Machine-learning estimates, not calculations

ML-estimated HSE06 run on 4H-SiC, S substituting for C beside N substituting for Si finished: binding energy for all-neutral constituents = 3.06 eV